Compound	Symmetry	Theory	Result
AgGaGeZr	No. 47	ML-DFT-r2SCAN	hydrostatic bulk modulus 111 GPa
Co8Fe7Ir11Ni2	No. 10	ML-DFT-r2SCAN	interband ε2 (0.75 eV) 60
AlAuSr2	No. 160	ML-r²SCAN+rVV10	resistivity times mean free path along worst axis 26.1 ×10⁻¹⁶ Ω m²
SrLaMg4Pt2	Amm2	ML-DFT-r2SCAN	cohesive energy 3.66 eV/atom